A machine-learned model estimated all of the following values to approximate the stated functional; they are not calculations or measurements. Some random noise has been added.

ML-predicted DFT-HSE06 binding energy of the complex for neutral pair from neutral constituents (energy cost of separating the pair) for the complex formed by substitutional sodium and substitutional scandium in diamond cubic Si (Fd-3m, no. 227): 2.7 eV.
ML-predicted DFT-HSE06 | the complex formed by a substitutional Pd impurity at the Ge site and a substitutional Y impurity at the Ge site in zincblende SiGe (chemically ordered alloy) | association energy (neutral pair from neutral constituents, positive = bound) | about 1.24 eV
Here the interstitial detachment energy (cost of moving the added interstitial far from the cluster, all species neutral) for a vacant site bordered by four Te in substitutional positions in α-Ge with a single silver interstitial attached is given by ML-predicted DFT-HSE06 as about 1.1 eV.
We report the ML-predicted DFT-HSE06 complex binding energy (isolated defects minus complex) for neutral defects for interstitial Na next to interstitial Ta in diamond-cubic Ge (Fd-3m) as 1.14 eV.
For a pair made of a Cr substitutional and a Hf substitutional (CrSi–HfSi) in Si, the ML-predicted DFT-HSE06 pairing energy (neutral defects, isolated defects minus complex) is about 1.99 eV.
Estimated pairing energy for neutral pair from neutral constituents (> 0 is attractive) for H on Ge's site next to vanadium on Ge's site in diamond-cubic Ge (Fd-3m) (ML-predicted DFT-HSE06): about 1.9 eV.
In this work, the trapping energy (energy released when the neutral cluster binds one more neutral interstitial) for diamond-cubic Ge (Fd-3m) containing interstitial gold attached to a cluster of four Mg substituted next to a vacancy at the ML-predicted DFT-HSE06 level is 4.20 eV.
System: the Pd-Cl pair (PdGe–ClGe) in diamond-cubic germanium (Fd-3m); functional: ML-predicted DFT-HSE06; binding energy for neutral defects (isolated defects minus complex): about 1.74 eV.
When boron at an interstitial site bound to a cluster of two Se substituted next to a vacancy in diamond-cubic Ge (Fd-3m) is treated with ML-predicted DFT-HSE06, the attachment energy (one extra neutral interstitial joining a neutral cluster, positive if bound) is 4.3 eV.
Our ML-predicted DFT-HSE06 estimate of the binding energy of the added interstitial for the complex formed when a single chromium interstitial joins a cluster of two Se substituted next to a vacancy in diamond cubic Si (Fd-3m) (remark: all defects neutral) is about 1.6 eV.
The entry for the dopant-decorated vacancy SbMg2V in Ge (remark: all defects neutral) records the ML-predicted DFT-HSE06 total cluster binding energy as 4.32 eV.
Applied to Co on Si's site next to interstitial Mo in diamond cubic Si (Fd-3m), ML-predicted DFT-HSE06 gives the binding energy (positive if they attract) (between neutral defects) as 2.24 eV.
Modelling C on Ge's site next to Fe on Ge's site in diamond-cubic Ge (Fd-3m) with ML-predicted DFT-HSE06, one finds that the E_bind (> 0 is attractive) for neutral defects is 0.7 eV.
